To the reader: each result here is what a machine-learned model estimates the named functional would give, not a calculation or measurement. Some random noise has been added.

With ML-DFT (r2SCAN), the interfacial segregation energy for the TiAl3 (D022)/Ge (111) heterointerface hosting the Li_i defect (remark: an idealized interface) is -0.8 eV.
System: aluminum on the Si sublattice at the interface that SiGe (110) forms with V5Si3 (remark: an idealized interface); functional: ML-DFT (r2SCAN); segregation energy (minimum dopant energy over interface sites minus its energy within the semiconductor): -1.0 eV.
For an extra vanadium atom between lattice sites at the Ta/Si (001) interface (remark: an idealized interface), the ML-DFT (r2SCAN) segregation energy (energy change on moving the dopant from inside the semiconductor to its most stable interface site) is -2.7 eV.
Property: interface segregation energy (referenced to the dopant inside the semiconductor, negative if the best interface site attracts it); system: niobium at an interstitial site at the boundary between Ge (001) and a film of Ca (remark: an idealized interface); ML-DFT (r2SCAN) value: -1.87 eV.
If you need the energy of segregation (dopant at the optimal interface site minus dopant in the semiconductor) for one iron atom in an interstitial position at the interface that Si (001) forms with RhBi (remark: an idealized interface), ML-DFT (r2SCAN) gives -1.7 eV.
ML-DFT (r2SCAN) minimum segregation energy (interface minus semiconductor interior, at the most favourable site) for substitutional sulfur at the plane of contact between Sc5Pb3 and Ge (001) (remark: an idealized interface): about -4.06 eV.
Checked the ML-DFT (r2SCAN) segregation energy for an extra tungsten atom between lattice sites at the interface of Si (111) with an overlayer of YGe (remark: an idealized interface) and got -1.9 eV.
For the dopant segregation energy of the N_i defect at the plane of contact between Ag (fcc) and Si (110) (remark: an idealized interface), ML-DFT (r2SCAN) yields about -1.7 eV.
Applied to one gold atom in an interstitial position where a-Al0.6Ti0.4O1.7 meets Si (001) (remark: an idealized interface; a learned potential made the glass), ML-DFT (r2SCAN) gives the interfacial segregation energy (energy at the preferred interface site, taking the semiconductor interior as zero) as -2.0 eV.
Density functional theory with ML-DFT (r2SCAN) puts the segregation energy per dopant atom for manganese at an interstitial site at the Si (110) face beneath a layer of Sb (arsenic type) (remark: an idealized interface) at -0.13 eV.
With exchange and correlation described by ML-DFT (r2SCAN), the interfacial segregation energy (energy at the preferred interface site, taking the semiconductor interior as zero) for the Be_Si substitutional defect in the interfacial region of Pd2B (relaxed from COD 1511294)/Si (001) (remark: an idealized interface) is -2.11 eV.
We consider substitutional selenium located at the Si (001)/Hf2Pd boundary (remark: an idealized interface), for which the ML-DFT (r2SCAN) segregation energy (dopant energy at the best interface site minus that inside the semiconductor) is about -2.40 eV.
[ML-DFT (r2SCAN)] The best-site segregation energy for ruthenium at an interstitial site at an interface site in the ErSi/Ge (110) stack (remark: an idealized interface) is about -3.2 eV.
The segregation energy (dopant energy at the best interface site minus that inside the semiconductor) obtained with ML-DFT (r2SCAN) for substitutional sulfur at the boundary between Si (111) and a film of Zn (remark: an idealized interface) is -2.3 eV.
ML-DFT (r2SCAN) segregation energy for an interstitial iron atom at the buried interface of ScIr (relaxed from COD 1537629)-covered Si (111) (remark: an idealized interface): -2.6 eV.
